Estimates, from a fitted model

Columns: ML-estimated thermal conductivity κ [W/(m K)]; ML-estimated bulk modulus [GPa]; ML-estimated enthalpy of formation from the elements [eV per atom]; ML-estimated modulus of elasticity [GPa]; ML-estimated melting point [K]
K3YbB2S6 is 1.38 27 -1.4 32.8 1157
PbHoLi₅O₅ is 1.65 80 -2.3 132 1421
SrH₂O₂ is 8.1 32 -2.0 48.4 1016
SnCoS₂ is 2.68 66 -0.47 91 1135
I4₁/a LiY₀.₉₅Er₀.₀₅F₄ is 5.3 80 -4.1 92 1096
NbLi₃Te₄ is 2.08 9 -0.76 11.7 815
Cd₀.₉₂Be₀.₀₈Te is 2.15 43 -0.49 40.1 1229
ErNSb is 11.0 74 -1.1 88 1601
HoO₂ is 5.2 180 -3.4 195 2451
Hg3B2S6 is 1.20 23 -0.31 30.1 730
AlNdS₃ is 1.41 90 -1.9 101 1505
BeAl1.97Cr0.03O4 is 26.8 240 -3.4 394 2226
Mn₂Ba₄P₅ is 1.44 45 -1.1 67 1511
BaP₀.₂Ag₄.₈ is 20.4 63 -0.18 56 1130
Hf6Ni9WS23 is 2.18 62 -1.1 96 1477
InBa₃Sb₃ is 0.77 30 -1.0 44.7 1351
CdSe₀.₂₄S₀.₇₆ is 6.0 59 -0.77 47.6 1595
CaSr₃Si₂Se₈ is 0.77 38 -1.6 48.1 1399
F2Lu2O5Sr3 is 2.02 100 -3.7 139 2211
InSiSe₃ is 1.32 37 -0.59 44.5 1055
RbAg2I3 is 0.164 11 -0.78 13.6 631
Pnma Sr0.6Ca0.4SnO3 is 2.87 160 -2.6 212 2143
SrCr₂O₁₄As₃ is 2.13 49 -1.8 71 975
SmNi4Pt2 is 25.2 170 -0.44 193 1762